Machine-learning estimates, not calculations

{"compound": "Im-3m Na(110) on Im-3m K(100)", "method": "estimated r2SCAN+rVV10", "interfacial work of separation [J/m2]": 0.27}
{"compound": "CsAuCl3 (112)/cubic ZrO2 (110)", "method": "estimated r2SCAN+rVV10", "interfacial work of separation [J/m2]": 0.44}